Estimated by a model fitted to DFT

compound & system & method & result \\
\hline
SiC & Mo on interstitial sites in the +2 charge state, 4H & ML-HSE06 & migration enthalpy 3.17 eV \\
α-Al2O3 & Br on interstitial sites in the +3 charge state & ML-estimated HSE06 & kinetic barrier to long-range diffusion 2.78 eV \\